Surrogate-model predictions

compound, space group, case, functional, remark, result
α-Al2O3, -, interstitial Al next to interstitial Cu, ML-estimated HSE06, -, association energy for Al_i(+1) + Cu_i(-1) → Al_i–Cu_i(0) 2.1 eV
2H-MoS2, P63/mmc, Nb replacing a Mo atom next to substitutional Sr on the Mo sublattice, ML-predicted HSE06, -, association energy for Nb_Mo(-1) + Sr_Mo(-2) → Nb_Mo–Sr_Mo(-3) -0.9 eV
4H-SiC, P63mc, one Ti atom in place of a host C atom next to F substituting for C, ML-HSE06, shallow levels aren't counted, transition level above valence band (0/-1) 2.85 eV
zincblende Si0.5Ge0.5, -, "fluorine on the germanium site paired with vanadium on the silicon site, an ordered alloy", surrogate hybrid DFT (HSE06), -, binding energy E_b for F_Ge^{2+} + vanadium_Si^{0} -> (F_Ge–vanadium_Si)^{2+} (positive = bound) 1.51 eV
AlN, -, "Al-site Ta with an adjacent Al vacancy in the -1 charge state, wurtzite", estimated HSE06, -, hopping barrier for long-range diffusion 2.94 eV
monoclinic HfO2, -, W at a Hf site next to a Na_i interstitial, surrogate HSE06, -, defect-pair binding energy for W_Hf(+1) + Na_i(+1) → W_Hf–Na_i(+2) -0.04 eV
YF3, Pnma, "interstitial Ge atoms with charge +4, orthorhombic", surrogate r2SCAN, -, energy barrier for diffusion (excluding formation) 2.08 eV
β-Ga2O3, -, complex of one Cd atom in place of a host Ga atom and one K atom in an interstitial position at nearest-neighbour separation, ML-predicted HSE06, -, binding energy (Fermi level at mid-gap) 0.63 eV
AlAs, F-43m, "Br migration by the interstitial mechanism, zinc-blende, charge +3", ML-estimated r2SCAN, -, migration barrier 1.66 eV
bixbyite In2O3, -, Pd on interstitial sites [0], ML-predicted r2SCAN, -, migration barrier 0.63 eV
La2O3, -, "C_i(0), hexagonal", estimated HSE06, -, rate-limiting migration barrier 1.62 eV
WS2, P63/mmc, "interstitial Sb atoms with charge +3, bulk 2H", estimated HSE06, -, diffusion barrier 1.48 eV
zinc-blende GaAs, F-43m, nearest-neighbor pair of tellurium in place of one arsenic atom and silicon on the gallium site, surrogate HSE06, shallow levels aren't counted, +2/0 thermodynamic level (from VBM) 1.22 eV
BN, F-43m, Co atom at an interstitial site paired with a Mn interstitial, ML-predicted HSE06, shallow levels aren't counted, 0/-1 transition level relative to the CBM (downward) 0.4 eV
zinc-blende GaSb, -, nearest-neighbor pair of scandium replacing a gallium atom and substitutional germanium on the gallium sublattice, ML-HSE06, -, charge-conserving binding energy for Ge_Ga(+1) + Sc_Ga(0) → Ge_Ga–Sc_Ga(+1) 0.02 eV
quartz-type GeO2, -, Sn occupying one Ge site next to an extra Li atom between lattice sites, ML-HSE06, shallow levels aren't counted, transition level above valence band (+1/-1) 4.31 eV
diamond cubic Si, Fd-3m, Br on Si's site next to interstitial Cr, ML-HSE06, -, energy gain upon Br_Si(0) + Cr_i(0) → Br_Si–Cr_i(0) 1.21 eV
diamond (C), -, interstitial Cr next to interstitial Mn, ML-HSE06, -, reaction energy gain for Cr_i(0) + Mn_i(0) → Cr_i–Mn_i(0) 3.4 eV
m-ZrO2, -, Cd at a Zr site beside C substituting for Zr, ML-estimated HSE06, -, energy gain upon C_Zr(0) + Cd_Zr(0) → C_Zr–Cd_Zr(0) 1.24 eV
wurtzite BeO, -, C substituting for O in the first coordination shell of F at a site normally held by O, ML-predicted HSE06, -, binding energy for C_O(-2) + F_O(+1) → C_O–F_O(-1) 2.09 eV
zinc-blende InP, F-43m, complex of substitutional B on the In sublattice and O on the P site, estimated HSE06, -, energy released by the reaction B_In(0) + O_P(0) + e⁻ → B_In–O_P(-1) 0.42 eV
periclase (MgO), -, B on Mg's site next to interstitial Mg, estimated HSE06, shallow levels aren't counted, E(-1/-2) − E_VBM 6.5 eV
wurtzite GaN, -, P in place of one N atom paired with Ta replacing a Ga atom, surrogate HSE06, shallow levels aren't counted, thermodynamic +2/+1 level above the valence band 2.39 eV
ceria (CeO2), -, Sc at a Ce site next to a F interstitial, ML-estimated HSE06, -, binding energy (positive if they attract) (Fermi level at mid-gap) 0.32 eV